Values estimated by a neural network for possibly hypothetical materials:

We ran ML-r²SCAN+U on tetragonal Cu2TlKF6 (space group I422, no. 97) and found that its gap slope with pressure is -63 meV/GPa.
When Ca2BiCO6 (space group C2/m) is calculated with ML-r²SCAN+U, the gap slope with pressure is -1 meV/GPa.
We ran ML-r2SCAN on orthorhombic AcF3 (space group Cmcm, no. 63) and found that its gap slope with pressure is 56 meV/GPa.
We ran ML-r2SCAN on InBP2 (space group R3m) and found that its gap slope with pressure is -5 meV/GPa.
We ran ML-r²SCAN+U on Sc2TiVO6 (space group P21/c) and found that its gap slope with pressure is -8 meV/GPa.
We ran ML-r2SCAN on tetragonal In3NiO6 (space group P43212, no. 96) and found that its gap slope with pressure is 7 meV/GPa.
When monoclinic HgCu2SiTe2S2 (space group Pm, no. 6) is calculated with ML-r²SCAN+rVV10, the gap slope with pressure is 28 meV/GPa.
When tetragonal Pb2CaF6 (space group P42/mnm, no. 136) is calculated with ML-r²SCAN+U, the gap slope with pressure is -43 meV/GPa.